Estimated by a model fitted to DFT

ML-predicted r²SCAN+rVV10 run on HfRu (110) with a TaN (11-20) [P-6m2] overlayer finished: work of separation = 3.81 J/m²
ML-predicted r²SCAN+rVV10 run on Nb3Au (110) with a Ba3SnO (110) overlayer finished: work of separation = 1.78 J/m²